Estimates from a network trained on simulations for known or invented materials

| Crystal | Symmetry | System | Functional | Remark | Result |
|---|---|---|---|---|---|
| Mg4Al3NiW6 | P2_1/m | - | ML-r²SCAN | - | formation energy 0.00 eV atom⁻¹ |
| Ca2GaSbO6 | P2_1/c | - | ML-r²SCAN | - | bulk modulus B 174 GPa |
| Ba4Y4As2S13 | I4mm | - | ML-HSE06+D3 | - | formation energy -1.84 eV atom⁻¹ |
| MoY6C6 | P1 | - | ML-r²SCAN | - | formation energy -0.40 eV atom⁻¹ |
| amorphous Zn86As14 oxide | - | - | ML-r2SCAN+rVV10 | a learned potential made the glass | energy of formation -1.59 eV atom⁻¹ |
| (0 1 0)-oriented CuHgPS4 surface | Pna2_1 | from the bulk band edges | ML-r2SCAN+rVV10 | - | IP 5.71 eV |
| Sr2SnGeO6 | Cm | native strontium interstitial | ML-r2SCAN with HSE06 band edges | further charges may be stable | (+1/0) defect level above the top of the valence band 3.12 eV |
| ordered Zr0.8Ti0.2N | I4/m | - | ML-r2SCAN, from the Fermi surface | - | average plasma frequency 7.31 eV |